Output of a DFT surrogate for real and hypothetical materials

ML-r²SCAN predicts that a Sc2Ti2C3(110) slab [C2/c, No. 15] has a surface energy of 2.05 J/m². ML-r²SCAN gives a MgNiCuIn(111) slab [F-43m, No. 216] a surface energy of 1.26 J/m².